Approximate values: calculated results with some random noise added.

Property: energy of vacancy formation; system: Mg migration by the vacancy mechanism in Ti (P63/mmc, hcp, on Ti's site, paired with a vacancy of Ti); approximate r2SCAN value: about 2.69 eV.
The entry for diffusion of the Mg_Rh-V_Rh complex in fcc Rh records the approximate r2SCAN energy of vacancy formation as about 2.10 eV.
Note that the approximate r2SCAN energy of vacancy formation for diffusion of the Au_Cu-V_Cu complex in fcc Cu is 1.04 eV.
Entry for diffusion of the Sn_Ru-V_Ru complex in hcp Ru: approximate r2SCAN energy of vacancy formation = 2.90 eV.
If approximate r2SCAN is used for diffusion of the Zn_Mo-V_Mo complex in bcc Mo, the resulting energy of vacancy formation is about 3.31 eV.
Checked the approximate r2SCAN energy of vacancy formation for diffusion of the Al_Ru-V_Ru complex in hcp Ru and got about 2.69 eV.
For diffusion of the Ag_Ti-V_Ti complex in hcp Ti, approximate r2SCAN gives the energy of vacancy formation as about 2.20 eV.
The short answer is that the approximate r2SCAN energy of vacancy formation for diffusion of the Ge_W-V_W complex in bcc W is 3.92 eV.
The short answer is that the approximate r2SCAN energy of vacancy formation for diffusion of the Au_Ta-V_Ta complex in bcc Ta is about 3.00 eV.
This section concerns W migration by the vacancy mechanism in Ta (Im-3m, bcc, on Ta's site, paired with a vacancy of Ta), whose energy of vacancy formation in approximate r2SCAN is about 2.5 eV.
Approximate r2SCAN energy of vacancy formation for diffusion of the Nb_Ru-V_Ru complex in hcp Ru: 2.83 eV.
Note on diffusion of the Ta_Al-V_Al complex in fcc Al: energy of vacancy formation with approximate r2SCAN is about 1.02 eV.
